Surrogate-model predictions

crystal & system & method & binding energy of the pair in charge state 0 [eV] \\
\hline
crystalline InGaZnO4, with Ga and Zn ordered in rows & Sc on In's site next to a vacancy of O & ML-predicted HSE06 & -0.22 \\